Values estimated by a neural network (not simulated directly)

ML-DFT-r2SCAN run on orthorhombic Ba₃Si₂N₄ (Imma) finished: enthalpy of formation = -1.07 eV/atom
ML-DFT-r2SCAN run on tetragonal LaNiAuZn₂ (I-4m2) finished: shear modulus μ = 16.6 GPa
ML-DFT-r2SCAN run on Nd3Dy3P2C2 (P-3m1), (10-11) surface finished: surface energy = 1.01 J m-2
ML-DFT-r2SCAN run on monoclinic V₁₅Mo₃Se₁₆ (C2/m) finished: average linear thermal expansion coefficient at room temperature = 11.4 ×10⁻⁶ K⁻¹
ML-r2SCAN with HSE06 band edges run on monoclinic MnSiGe (P2₁/c), vacant Mn site (VMn) (remark: further charges may be stable) finished: charge-state transition level (1+/0) referenced to the VBM = 0.42 eV
ML-r2SCAN+rVV10 run on monoclinic Sn₂BiCrO₆ (P2₁/c) finished: enthalpy of formation = -1.78 eV/atom
ML-r2SCAN+rVV10 with HSE06 band edges run on Tl(0001)/bixbyite-structured In₂O₃(110) finished: n-SBH = -0.12 eV
ML-DFT-HSE06 run on Pb3TiO4 (Cm) finished: estimated band gap = 0.00 eV
an ML model of a dielectric-dependent hybrid + spin-orbit coupling run on BaTiO₃/LaAlₓLu₁₋ₓO₃ (x = 0.75), pseudomorphic on K₀.₅Na₀.₅NbO₃(001) (remark: this method failed a lab check) finished: conduction band lineup (LaAl₀.₇₅Lu₀.₂₅O₃ measured from BaTiO₃) = 2.89 eV
ML-r2SCAN+rVV10 with HSE06 band edges run on tetragonal BiIn₂Se₄ (P4/nnc), Se-site Sn (SnSe), in the growth that favours it most (remark: further charges may be stable) finished: E_form (EF at midgap) = 1.80 eV
ML-r2SCAN+rVV10 with HSE06 band edges run on I41/a SrMoO4(112) on C2/c Bi2Se3O10(100) finished: valence band lineup (SrMoO₄ measured from Bi₂Se₃O₁₀) = 0.05 eV
ML-r2SCAN+rVV10 run on NiSi₂(110)/1L-PdS₂ contact finished: work per unit area to rigidly separate the interface = 0.71 J m-2